Estimates for ideal, clean interfaces

MgTiO₃(0001) [R-3] with a TaGe₂(0001) [P6₂22] overlayer was studied in ML-r2SCAN+rVV10 (remark: this method failed a lab check: work of separation), where its work of separation equals 1.3 J/m².
Within ML-r2SCAN+rVV10, Ni₃P(101) [I-4] with a CuAu(101) [P4/mmm] overlayer is found to have a work of separation of 2.72 J/m².
Pm-3m YAg(110) on Fm-3m Ag(100) was studied in ML-r2SCAN+rVV10, where its work of separation equals 2.22 J/m².
I4/mmm La2BiO2(101) on Fm-3m LiBr(100) was studied in ML-r2SCAN+rVV10 (remark: this method failed a lab check: work of separation), where its work of separation equals 0.69 J/m².
MoGe₂(001) [Pnma] with a Pd₂Si(10-10) [P-62m] overlayer was studied in ML-r2SCAN+rVV10, where its work of separation equals 3.98 J/m².
Li₃N(11-20) [P6/mmm] with a LiBr(100) [Fm-3m] overlayer was studied in ML-r2SCAN+rVV10, where its work of separation equals 0.76 J/m².
P63/mmc Mg(10-10) on I4/m Ti4O5(101) was studied in ML-r2SCAN+rVV10, where its work of separation equals 2.06 J/m².
I-42d ZnGeAs2(101) on I-42d CuGaSe2(101) was studied in ML-r2SCAN+rVV10, where its work of separation equals 0.68 J/m².
Ta(110) in contact with Ni₂Si(210) was studied in ML-r2SCAN+rVV10 (remark: this method has passed no lab check, and failed one on pairs that react), where its work of separation equals 4.76 J/m².
Within ML-r2SCAN+rVV10, CuAl(001) [C2/m] with a TaN(10-10) [P-6m2] overlayer is found to have a work of separation of 2.59 J/m².
Within ML-r2SCAN+rVV10, LiZn(100) [Fd-3m] with a PaAs₂(001) [P4/nmm] overlayer is found to have a work of separation of 1.28 J/m².
Within ML-r2SCAN+rVV10, Co₂MnGe(100) [Fm-3m] with a NiGe(001) [Pnma] overlayer is found to have a work of separation of 3.58 J/m².
TaN(100) [Fm-3m] with a WB₂(0001) [P6₃/mmc] overlayer was studied in ML-r2SCAN+rVV10, where its work of separation equals 3.95 J/m².
TlErS₂(0001) [R-3m] with a V₃Sb(110) [Pm-3n] overlayer was studied in ML-r2SCAN+rVV10 (remark: this method failed a lab check: work of separation), where its work of separation equals 1.92 J/m².
CuAu(101) on O-ended PdCoO2(0001) (delafossite structure) was studied in ML-r2SCAN+rVV10 (remark: this method has passed no lab check, and failed one on pairs that react), where its work of separation equals 2.68 J/m².
Within ML-r2SCAN+rVV10, Rh(111) on BiOCl(001) (matlockite structure) (remark: this method failed a lab check: a work of adhesion's change between two substrates) is found to have a work of separation of 0.58 J/m².
Within ML-r2SCAN+rVV10, DyCl₃(010) [Cmcm] with a NbIr₃(110) [Pm-3m] overlayer (remark: this method failed a lab check: work of separation) is found to have a work of separation of 1.05 J/m².
Within ML-r2SCAN+rVV10, P63/mmc NbSe2(0001) on Fm-3m Cu(110) is found to have a work of separation of 1.59 J/m².
Within ML-r2SCAN+rVV10, MgB₉N(10-11) [R-3m] with a TaB₂(0001) [P6/mmm] overlayer (remark: this method failed a lab check: work of separation) is found to have a work of separation of 4.36 J/m².
I4/mcm Hf2Ge(101) on I4/mmm WSi2(101) was studied in ML-r2SCAN+rVV10, where its work of separation equals 3.53 J/m².
Pm-3m ThRh3(111) on P21/c MoO2(100) was studied in ML-r2SCAN+rVV10, where its work of separation equals 2.15 J/m².
BaAgP(11-20) [P6₃/mmc] with a LaCu₂(10-11) [P6/mmm] overlayer was studied in ML-r2SCAN+rVV10 (remark: this method failed a lab check: work of separation), where its work of separation equals 1.49 J/m².
Within ML-r2SCAN+rVV10, WP₂(010) [Cmc2₁] with a Sn(100) [I4₁/amd] overlayer is found to have a work of separation of 1.15 J/m².
Ta₂GaC(0001) [P6₃/mmc] with a Tm(10-10) [P6₃/mmc] overlayer was studied in ML-r2SCAN+rVV10, where its work of separation equals 3.7 J/m².
Within ML-r2SCAN+rVV10, Y(0001) in contact with Si-terminated Ti₃SiC₂(0001) (remark: this method has passed no lab check, and failed one on pairs that react) is found to have a work of separation of 3.82 J/m².
Within ML-r2SCAN+rVV10, VTc(111) [Pm-3m] with a MoN(11-20) [P6₃mc] overlayer is found to have a work of separation of 4.54 J/m².
InI(001) [Cmcm] with a Cu(111) [Fm-3m] overlayer was studied in ML-r2SCAN+rVV10 (remark: this method failed a lab check: work of separation), where its work of separation equals 0.84 J/m².
Within ML-r2SCAN+rVV10, HfIr₃(111) [Pm-3m] with a HfW₂(111) [Fd-3m] overlayer is found to have a work of separation of 6.07 J/m².
CaHCl(001) [P4/nmm] with a PrN(100) [Fm-3m] overlayer was studied in ML-r2SCAN+rVV10, where its work of separation equals 0.51 J/m².
Within ML-r2SCAN+rVV10, R-3m Bi(0001) on P-3m1 TiS2(0001) (remark: this method failed a lab check: work of separation) is found to have a work of separation of 0.46 J/m².
Within ML-r2SCAN+rVV10, Ga₂AsP(100) [P-4m2] [zincblende (110)] with a Pd₇Se₂(001) [P2₁/c] overlayer (remark: this method failed a lab check: work of separation) is found to have a work of separation of 1.73 J/m².
Within ML-r2SCAN+rVV10, Ag(001) in contact with AlPO₄(10−12) (remark: this method failed a lab check: a work of adhesion's change between two substrates) is found to have a work of separation of 0.35 J/m².